Fr2TaSiSbO8 (Pccn) was studied in ML-DFT (r2SCAN), where its ΔE_f equals -2.48 eV atom⁻¹.